Estimates for ideal, clean interfaces

Pm-3n Nb3Sn(110) on P63/mmc Ta2GaC(0001); ML-r²SCAN+rVV10; work of separation 4.55 J/m²